{"formula": "(1-11) BiW3(PO4)6 surface", "sg": "P1", "case": "from the bulk band edges", "xc": "ML-r²SCAN+U", "CBM depth below vacuum [eV]": 5.79}
{"formula": "(10-2) C4H6In2O6 surface", "sg": "P21/c", "case": "from the bulk band edges", "xc": "ML-r²SCAN+U+rVV10", "CBM depth below vacuum [eV]": 2.59}
{"formula": "(100) Cu2ScGaS4 surface", "sg": "I-4", "case": "from the bulk band edges", "xc": "ML-r2SCAN", "CBM depth below vacuum [eV]": 4.17}
{"formula": "(10-2) Ag2InAlSe3S surface", "sg": "P1", "case": "from the bulk band edges", "xc": "ML-r2SCAN", "CBM depth below vacuum [eV]": 4.69}
{"formula": "(01-1) In7O8 surface", "sg": "P-1", "case": "from the bulk band edges", "xc": "ML-r²SCAN+U", "CBM depth below vacuum [eV]": 3.90}
{"formula": "(001) CsAlBr4 surface", "sg": "Pnma", "case": "from the bulk band edges", "xc": "ML-HSE06", "CBM depth below vacuum [eV]": 2.12}
{"formula": "(021) Ca5In2P6 surface", "sg": "Pbam", "case": "from the bulk band edges", "xc": "ML-r²SCAN+rVV10", "CBM depth below vacuum [eV]": 2.93}
{"formula": "(101) SrBeGe surface", "sg": "Pnma", "case": "from the bulk band edges", "xc": "ML-r2SCAN", "CBM depth below vacuum [eV]": 2.17}